- YMg<sub>5</sub>Ag<sub>2</sub> (space group Immm): ML-DFT-r2SCAN average volume per atom 22.2 A^3/atom